# Predictions of a model fitted to DFT for known or invented materials (not calculations)

Compound, Space group, Theory, Debye temperature [K]
Co3Ge4PtSr2, "P-4m2, no. 115", ML-r²SCAN, 320
Li3Mg4BeGe2As7, C2/c, ML-r²SCAN, 333